{"formula": "Ga12HgP12S", "sg": "R3", "xc": "ML-r2SCANh", "εs": 12}
{"formula": "ordered Sr3Zn1.5Hg0.5P4", "sg": "P1", "xc": "ML-r2SCAN and r2SCAN+rVV10", "εs": 17}
{"formula": "NaGeP", "sg": "P6_3mc", "xc": "ML-r2SCAN and r2SCAN+rVV10", "εs": 12}
{"formula": "non-crystalline Si0.58Sr0.27Al0.15O1.655", "xc": "ML-DFT-HSE06", "remark": "a learned potential made the glass", "estimated bandgap energy with band tails included [eV]": 5.5}
{"formula": "CuScNaO3", "sg": "C2/m", "xc": "ML-DFT-r2SCAN", "ΔHf [eV atom⁻¹]": -2.3}
{"formula": "InAg4Ni", "sg": "Cmmm", "xc": "ML-DFT-r2SCAN", "bulk modulus B0 [GPa]": 110}
{"formula": "ZrTlNaBr6", "sg": "P-31c", "xc": "ML-r2SCAN+rVV10", "hole effective mass mp* [m_0]": 0.7}
{"formula": "AlNa3K6Sb4", "sg": "P6_3/mmc", "case": "native antimony interstitial (Sb(i))", "xc": "ML-r2SCAN+rVV10 with HSE06 band edges", "remark": "further charges may be stable", "E(0/+1) - E_VBM [eV]": 0.4}